1. Ba3SnO(110)/barium magnesium tungstate (110) interface, lattice match 2: ML-r²SCAN+rVV10 (remark: this method failed a lab check) ideal work of separation 0.78 J m⁻²